These calculated values have been blurred a little, so none is exact

Within approximate r²SCAN, vacancy-mediated iron diffusion on the aluminum sublattice in corundum Al₂O₃ in R-3c (q = -3, unpaired electrons: 5) (remark: 1 of the search's elastic bands or relaxations gave no result, which could hide a lower path) is found to have an energy barrier for three-dimensional migration of 2.34 eV.